{"formula": "orthorhombic Mn2Pd3S6", "sg": "Pmma", "xc": "ML-r²SCAN", "bulk modulus [GPa]": 47.9}
{"formula": "orthorhombic Lu2SnS5", "sg": "Imm2", "xc": "ML-r²SCAN", "bulk modulus [GPa]": 41.1}
{"formula": "orthorhombic Hf3NiIr2ZnGa2", "sg": "Amm2", "xc": "ML-r²SCAN", "bulk modulus [GPa]": 174}
{"formula": "monoclinic CsAl2Ge2Cl15", "sg": "C2", "xc": "ML-r²SCAN", "bulk modulus [GPa]": 8.0}